Rough figures, taken from calculations and perturbed at random

According to approximate HSE06, the (Si_Al + Va_Al) complex in corundum (Al2O3) (remark: Si_Al–v_Al can rearrange into a lower defect; v_Al can rearrange into a lower defect) has a pair binding energy (Si_Al¹⁺ + Va_Al⁰ -> (Si_Al-Va_Al)¹⁺, positive = bound) of 0.98 eV.
At the approximate HSE06 level, the (C_O + Cu_i) complex in monoclinic HfO2 (remark: the host may rearrange around C_O–Cu_i(-3); a level of C_O–Cu_i may be missing) shows a pair binding energy (C_O²⁻ + Cu_i¹⁻ -> (C_O-Cu_i)³⁻, positive = bound) of 0.44 eV.